compound, method, remark, conduction band step from the first layer to the second layer [eV]
InAs1−xSbx (x = 0.1875)/InAs interface on GaSb(110), ML-HSE06 with spin–orbit coupling, this method failed a lab check, -0.1
InAs0.4375P0.5625/InAs0.0625P0.9375 on In0.425Ga0.575As(001), ML-HSE06 with spin–orbit coupling, this method failed a lab check, 0.2
InAs/InxGa1−xSb (x = 0.0625) interface on In0.625Al0.375As(001), ML-HSE06 with spin–orbit coupling, this method failed a lab check, 1.0
Al0.875Ga0.125As0.375Sb0.625/GaSb interface on AlAs(001), ML-HSE06 with spin–orbit coupling, this method failed a lab check, 0.2
AlxGa1−xSb (x = 0.625)/In0.375Al0.625As0.5Sb0.5 interface on GaSb(001), ML-HSE06 with spin–orbit coupling, this method failed a lab check, -0.4
GaAs1−xSbx (x = 0.5)/GaP1−xSbx (x = 0.8125) interface on AlSb(001), ML-HSE06 with spin–orbit coupling, this method failed a lab check, 0.3
InAs1−xSbx (x = 0.1875)/InAs1−xPx (x = 0.25) interface on Al0.4375Ga0.5625As(001), ML-HSE06 with spin–orbit coupling, this method failed a lab check, 0.1
CdS1−xSex (x = 0.375)/AlxGa1−xAs (x = 0.875) interface on Al0.375Ga0.625Sb(001), ML-HSE06 with spin–orbit coupling, this method failed a lab check, 0.6
AlAs0.625Sb0.375/In0.125Al0.3125Ga0.5625P0.875Sb0.125 on GaAs(001), ML-HSE06 with spin–orbit coupling, this method failed a lab check, 0.1
ZnxCd1−xSe (x = 0.375)/Al0.6875Ga0.3125As0.4375P0.5625 interface on InP(001), ML-HSE06 with spin–orbit coupling, this method failed a lab check, 0.4
InxGa1−xAs (x = 0.5)/In0.625Al0.375As0.75P0.25 interface on InP(001), ML-HSE06 with spin–orbit coupling, this method failed a lab check, 0.4
InxAl1−xAs (x = 0.25)/InAs1−xPx (x = 0.375) interface on InP(001), ML-HSE06 with spin–orbit coupling, this method failed a lab check, -0.8
Ge/Si1−xGex (x = 0.15625) interface on Si(110), ML-HSE06 with spin–orbit coupling, this method failed a lab check, -0.1
GaAs1−xPx (x = 0.0625)/In0.125Al0.875As0.125P0.875 interface on Al0.3125Ga0.6875P(001), ML-HSE06 with spin–orbit coupling, this method failed a lab check, -0.5
GaN/InxGa1−xN (x = 0.375) interface on GaN(10−10), ML-HSE06 with spin–orbit coupling, this method failed a lab check, -0.9
InAs/In0.5625Ga0.4375As0.6875Sb0.3125 interface on GaSb(001), ML-HSE06 with spin–orbit coupling, this method failed a lab check, 0.2
Ge/In0.125Al0.875As0.125Sb0.875 interface on Si(001), ML-HSE06 with spin–orbit coupling, this method failed a lab check, -0.3
Hg0.5Zn0.0625Cd0.4375Se0.4375Te0.5625/In0.5625Al0.125Ga0.3125As interface on GaAs(110), ML-HSE06 with spin–orbit coupling, this method failed a lab check, 0.6
MgSe1−xTex (x = 0.3125)/MgS1−xTex (x = 0.625) interface on Zn0.375Cd0.625Te(001), ML-HSE06 with spin–orbit coupling, this method failed a lab check, 0.2
Si0.75Ge0.25/GaP0.3125Sb0.6875 on Si0.5Ge0.5(001), ML-HSE06 with spin–orbit coupling, this method failed a lab check, 0.4
Al0.1875Ga0.8125P/In0.25Ga0.75P on Al0.75Ga0.25As(001), ML-HSE06 with spin–orbit coupling, this method failed a lab check, 0.3
CdSe/In0.6875Ga0.3125As0.5P0.5 interface on InP(001), ML-HSE06 with spin–orbit coupling, this method failed a lab check, 0.2
InxGa1−xSb (x = 0.1875)/AlAs1−xSbx (x = 0.6875) interface on GaSb(110), ML-HSE06 with spin–orbit coupling, this method failed a lab check, 0.4
Hg0.6875Zn0.3125S0.5Te0.5/ZnTe interface on AlSb(001), ML-HSE06 with spin–orbit coupling, this method failed a lab check, 1.5